InGaSn2 in P4/mmm | ML-DFT (r2SCAN) | interband contribution to ε_2 at 1 eV 45.7
Ti5Rb4O in No. 166 | ML-DFT (r2SCAN) | interband contribution to ε_2 at 1 eV 17.0
PtHf4N3 in No. 194 | ML-DFT (r2SCAN) | interband contribution to ε_2 at 1 eV 44.7
Ca14Ga10Sn2Ir in No. 107 | ML-DFT (r2SCAN) | interband contribution to ε_2 at 1 eV 33.5
TaNiRuPd in No. 47 | ML-DFT (r2SCAN) | interband contribution to ε_2 at 1 eV 31.4
LaInNi2 in No. 62 | ML-DFT (r2SCAN) | interband contribution to ε_2 at 1 eV 37.2
NdOs4P4 in No. 86 | ML-DFT (r2SCAN) | interband contribution to ε_2 at 1 eV 14.9
La3OTe3 in P63/m | ML-r2SCAN+rVV10 | interband contribution to ε_2 at 1 eV 2.62
Cr3Ni2Rh6 in No. 2 | ML-DFT (r2SCAN) | interband contribution to ε_2 at 1 eV 74
LaRu in No. 225 | ML-DFT (r2SCAN) | interband contribution to ε_2 at 1 eV 26.4
Sr2Ni2Ge in Fdd2 | ML-DFT (r2SCAN) | interband contribution to ε_2 at 1 eV 31.4
Ca3HfBi3IrPd13 in No. 194 | ML-DFT (r2SCAN) | interband contribution to ε_2 at 1 eV 37.6
Ca3Al2Sn3 in No. 63 | ML-DFT (r2SCAN) | interband contribution to ε_2 at 1 eV 21.6
LuZn2Si2 in No. 139 | ML-DFT (r2SCAN) | interband contribution to ε_2 at 1 eV 27.8
ThNiIrGa2 in No. 129 | ML-DFT (r2SCAN) | interband contribution to ε_2 at 1 eV 32.2
La8GeAs3Te4 in No. 166 | ML-r2SCAN+rVV10 | interband contribution to ε_2 at 1 eV 1.04
Ca2HfMgCu3Pd in No. 99 | ML-DFT (r2SCAN) | interband contribution to ε_2 at 1 eV 31.2
Ru2AlSi in No. 221 | ML-DFT (r2SCAN) | interband contribution to ε_2 at 1 eV 1.63
LaMn3Ge2 in No. 194 | ML-DFT (r2SCAN) | interband contribution to ε_2 at 1 eV 22.2
Er13Si3 in No. 221 | ML-DFT (r2SCAN) | interband contribution to ε_2 at 1 eV 36.4
Tm3Sc2Ti4Ga6Hg5 in No. 25 | ML-DFT (r2SCAN) | interband contribution to ε_2 at 1 eV 34.3
ScBi2TaO8 in Cmmm | ML-DFT (r2SCAN) | interband contribution to ε_2 at 1 eV 0.65
Sr2Pt2Al in No. 15 | ML-DFT (r2SCAN) | interband contribution to ε_2 at 1 eV 37.0
Co2Rh in No. 71 | ML-DFT (r2SCAN) | interband contribution to ε_2 at 1 eV 42.0